Estimates for ideal, clean interfaces

P42/mnm Ti2N(111) on Fm-3m Co2MnGa(111)
functional: ML-predicted r²SCAN+rVV10
interfacial work of separation: 4.44 J/m2

film of NiB(111) on Au(111)
functional: ML-predicted r²SCAN+rVV10
interfacial work of separation: 2.44 J/m2

film of Cr₃C₂(001) on AuSn(101̄0)
functional: ML-predicted r²SCAN+rVV10
interfacial work of separation: 2.51 J/m2

LiTaO₃(112̄0) (lithium niobate structure)–Li(110) interface
functional: ML-predicted r²SCAN+rVV10
remark: this method failed a lab check: a work of adhesion's change between two substrates
interfacial work of separation: 1.6 J/m2

film of ThO₂(111) on LiF(100)
functional: ML-predicted r²SCAN+rVV10
interfacial work of separation: 0.47 J/m2

film of Hf₅Si₃(101̄1) on PdHg(110)
functional: ML-predicted r²SCAN+rVV10
interfacial work of separation: 3.06 J/m2

film of MoP(101̄0) on Ti₃AlN(100)
functional: ML-predicted r²SCAN+rVV10
interfacial work of separation: 3.2 J/m2

Mg-ended MgB₂(0001) (aluminium diboride structure)–Ir(001) interface
functional: ML-predicted r²SCAN+rVV10
remark: this method has passed no lab check, and failed one on pairs that react
interfacial work of separation: 4.55 J/m2

film of TlErS₂(0001) on Rb₂PtCl₆(111)
functional: ML-predicted r²SCAN+rVV10
interfacial work of separation: 0.19 J/m2

film of Ca₂GeO₄(101) on Ag₃PS₄(100)
functional: ML-predicted r²SCAN+rVV10
interfacial work of separation: 1.07 J/m2

film of β-Co(100) on Bi₂Ir₂O₇(100)
functional: ML-predicted r²SCAN+rVV10
interfacial work of separation: 2 J/m2

film of TaN(112̄0) (P6̄2m) on Si(110)
functional: ML-predicted r²SCAN+rVV10
remark: this method failed a lab check: work of separation
interfacial work of separation: 2.19 J/m2